compound	symmetry	functional	imaginary relative permittivity (2nk) at 633 nm
tetragonal BaCa2PdN	P4/mmm, #123	ML-r²SCAN	8